Estimated by a model fitted to DFT

| Crystal | Symmetry | Case | Functional | Remark | Result |
|---|---|---|---|---|---|
| monoclinic HfO₂ | #14 | Li in an interstitial position next to K on the Hf site (Liᵢ–K_Hf) | ML-predicted DFT-HSE06 | shallow levels aren't counted | transition level above valence band (+2/+1) 0.73 eV |
| rock salt ZrN | - | vacancy-assisted diffusion of substitutional Al on N sites | estimated DFT-r2SCAN | - | migration barrier 4.04 eV |
| zinc blende Si₀.₅Ge₀.₅ | - | N in an interstitial position next to Ga on the Si site (Nᵢ–Ga_Si), ordered arrangement of the alloy atoms | ML-predicted DFT-HSE06 | - | binding energy (positive if they attract) (between neutral defects) 0.73 eV |
| alpha-Al₂O₃ | #167 | F in an interstitial position next to Cu in an interstitial position (Fᵢ–Cuᵢ) | ML-DFT-HSE06 | - | binding energy (positive if they attract) (between neutral defects) 6.66 eV |
| diamond cubic Si | Fd-3m | interstitial Cu next to interstitial O | surrogate DFT-HSE06 | - | binding energy (positive if they attract) (Cu_i(0) + O_i(0) → Cu_i–O_i(0)) 0.24 eV |
| wurtzite AlN | P63mc | As on N's site next to Ga on Al's site | ML-DFT-HSE06 | shallow levels aren't counted | transition level above valence band (+1/0) 1.3 eV |
| zircon-type ZrSiO₄ | - | vacancy-assisted diffusion of substitutional S on O sites, q = 0 | estimated DFT-r2SCAN | - | migration barrier 4.02 eV |
| α-quartz SiO2 | P3221 | F on O's site next to S on O's site | estimated DFT-HSE06 | shallow levels aren't counted | transition level above valence band (+2/+1) 0.49 eV |
| bixbyite In₂O₃ | - | C hopping between interstitial positions, q = 0 | ML-DFT-r2SCAN | - | migration barrier 2.15 eV |
| wurtzite BeO | #186 | Na in an interstitial position next to C on the O site (Naᵢ–C_O) | estimated DFT-HSE06 | - | binding energy (positive if they attract) (C_O(+4) + Na_i(+1) → C_O–Na_i(+5)) -2.03 eV |
| sphalerite (ZnS) | - | C on the S site next to As on the S site (CS–AsS) | surrogate DFT-HSE06 | shallow levels aren't counted | transition level above valence band (-2/-3) 2.22 eV |
| cubic GaAs | - | C on the Ga site next to B on the Ga site (CGa–BGa) | surrogate DFT-HSE06 | - | binding energy (positive if they attract) (Fermi level at mid-gap) -0.07 eV |
| 4H-SiC | - | vacancy-assisted diffusion of substitutional Sn on C sites, q = -2 | surrogate DFT-r2SCAN | - | migration barrier 5.13 eV |
| ordered Hf₀.₅Zr₀.₅O₂ | #7 | La on the Hf site next to Ag on the Zr site (LaHf–AgZr), ordered arrangement of the alloy atoms | estimated DFT-HSE06 | - | binding energy (positive if they attract) (Ag_Zr(0) + La_Hf(0) → Ag_Zr–La_Hf(0)) 0.98 eV |
| wurtzite GaN | P63mc | Mg on Ga's site next to W on Ga's site | ML-predicted DFT-HSE06 | shallow levels aren't counted | transition level above valence band (+2/+1) 1.64 eV |
| hexagonal La₂O₃ | - | Si on the La site next to Ni on the La site (SiLa–NiLa) | ML-predicted DFT-HSE06 | shallow levels aren't counted | transition level above valence band (-1/-2) 4.15 eV |
| CaF2 | Fm-3m | Al on Ca's site next to As on F's site | ML-predicted DFT-HSE06 | shallow levels aren't counted | transition level above valence band (0/-1) 5.32 eV |
| 2H-WSe₂ | #194 | Ca on the W site next to Ca on the W site (CaW–CaW) | ML-estimated DFT-HSE06 | - | binding energy (positive if they attract) (Ca_W(0) + Ca_W(0) → Ca_W–Ca_W(0)) 2.01 eV |
| diamond-cubic Ge | #227 | substitutional O next to substitutional Bi (OGe–BiGe) | ML-predicted DFT-HSE06 | - | binding energy (positive if they attract) (between neutral defects) 1.49 eV |
| m-ZrO₂ | - | W on the Zr site next to Nb on the Zr site (WZr–NbZr) | ML-predicted DFT-HSE06 | - | binding energy (positive if they attract) (Nb_Zr(-1) + W_Zr(0) → Nb_Zr–W_Zr(-1)) 0.1 eV |
| rutile SnO₂ | - | Se on the O site next to C on the O site (SeO–CO) | ML-DFT-HSE06 | shallow levels aren't counted | transition level above valence band (+4/+2) 1.39 eV |
| cubic diamond (C) | - | K in an interstitial position next to substitutional Sn (Kᵢ–Sn_C) | ML-DFT-HSE06 | shallow levels aren't counted | transition level above valence band (+1/-1) 5.12 eV |
| bixbyite Sc₂O₃ | - | Y hopping between interstitial positions, q = +3 | estimated DFT-r2SCAN | - | migration barrier 2.12 eV |
| BN | #216 | Nb on the B site next to C on the B site (NbB–CB) | surrogate DFT-HSE06 | shallow levels aren't counted | transition level above valence band (+1/0) 4.35 eV |